KIn2VN4 (Pmc21); ML-r2SCANh (remark: without LO-TO splitting); highest-frequency Γ mode without LO–TO splitting: 902 cm-1
BiInO2 (P21/m); ML-r2SCAN+rVV10 (remark: without LO-TO splitting); highest-frequency Γ mode without LO–TO splitting: 549 cm-1